- ScZn4Ga2 (Cmmm): ML-DFT-r2SCAN ρ·λ 13 ×10⁻¹⁶ Ω m²
- Sr2Te (C2/m, monoclinic): ML-r2SCAN+rVV10 ρ·λ 83 ×10⁻¹⁶ Ω m²
- Ti2AsRh10Se (P3m1, trigonal): ML-DFT-r2SCAN ρ·λ 17 ×10⁻¹⁶ Ω m²
- Ni3As2 (C2/m, monoclinic): ML-DFT-r2SCAN ρ·λ 12 ×10⁻¹⁶ Ω m²
- Ca5Mg14ZnFe7Pb14 (P4/nmm, tetragonal): ML-DFT-r2SCAN ρ·λ 40 ×10⁻¹⁶ Ω m²
- U4Rh7Sb6 (Im-3m, cubic): ML-DFT-r2SCAN ρ·λ 36 ×10⁻¹⁶ Ω m²
- TmMg7Zn5 (Imm2): ML-DFT-r2SCAN ρ·λ 18 ×10⁻¹⁶ Ω m²
- Sc6As3P2Se (C2/m): ML-DFT-r2SCAN ρ·λ 31 ×10⁻¹⁶ Ω m²
- Mg3Rh2Pt (P4/mmm): ML-DFT-r2SCAN ρ·λ 11 ×10⁻¹⁶ Ω m²
- Y2Pt5Ga3 (P-4m2, tetragonal): ML-DFT-r2SCAN ρ·λ 20 ×10⁻¹⁶ Ω m²
- Ta3Al2InNi2Pd4 (P-6m2, hexagonal): ML-DFT-r2SCAN ρ·λ 18 ×10⁻¹⁶ Ω m²
- CeRhGe2 (Cmcm): ML-DFT-r2SCAN ρ·λ 18 ×10⁻¹⁶ Ω m²
- Zr2Ru5GaCu2 (P4/mbm, tetragonal): ML-DFT-r2SCAN ρ·λ 13 ×10⁻¹⁶ Ω m²
- Ca3Ni2Ag5P3N2 (P4/mmm): ML-DFT-r2SCAN ρ·λ 23 ×10⁻¹⁶ Ω m²
- Y2PdGa (P4/nmm, tetragonal): ML-DFT-r2SCAN ρ·λ 20 ×10⁻¹⁶ Ω m²
- Gd2Ir3Ga5 (Ibam, orthorhombic): ML-DFT-r2SCAN ρ·λ 33 ×10⁻¹⁶ Ω m²
- Lu2NiSi6 (C2/m, monoclinic): ML-DFT-r2SCAN ρ·λ 26 ×10⁻¹⁶ Ω m²
- BiCu3O4 (Pm-3n, cubic): ML-r2SCAN+U ρ·λ 36 ×10⁻¹⁶ Ω m²
- Hf2BaNiCu2Al3 (Amm2, orthorhombic): ML-DFT-r2SCAN ρ·λ 21 ×10⁻¹⁶ Ω m²
- Sc2RuAu (Pm): ML-DFT-r2SCAN ρ·λ 15 ×10⁻¹⁶ Ω m²
- ScMg2Au (F-43m, cubic): ML-DFT-r2SCAN ρ·λ 21 ×10⁻¹⁶ Ω m²
- LaPd7Bi2 (I4/mmm): ML-DFT-r2SCAN ρ·λ 22 ×10⁻¹⁶ Ω m²
- Au4Co2Pd (R-3m): ML-DFT-r2SCAN ρ·λ 11 ×10⁻¹⁶ Ω m²
- Ti6C4P (Cmcm, orthorhombic): ML-DFT-r2SCAN ρ·λ 32 ×10⁻¹⁶ Ω m²
- Sc9In3Ag4Pd8 (C2/m, monoclinic): ML-DFT-r2SCAN ρ·λ 23 ×10⁻¹⁶ Ω m²
- Ca2PdAu (Fm-3m): ML-DFT-r2SCAN ρ·λ 12 ×10⁻¹⁶ Ω m²
- Y2CoSn6 (Cmmm, orthorhombic): ML-DFT-r2SCAN ρ·λ 20 ×10⁻¹⁶ Ω m²
- HfZr3Pd12 (R-3m, rhombohedral): ML-DFT-r2SCAN ρ·λ 40 ×10⁻¹⁶ Ω m²
- Zr4Ti2Si2Ge (P4mm, tetragonal): ML-DFT-r2SCAN ρ·λ 20 ×10⁻¹⁶ Ω m²
- V2PdMn3 (Cmmm, orthorhombic): ML-DFT-r2SCAN ρ·λ 15 ×10⁻¹⁶ Ω m²
- Cu2F (P-3m1, trigonal): ML-DFT-r2SCAN ρ·λ 15 ×10⁻¹⁶ Ω m²
- Mg3Fe3Si2Pd3Rh4 (Pmmm, orthorhombic): ML-DFT-r2SCAN ρ·λ 24 ×10⁻¹⁶ Ω m²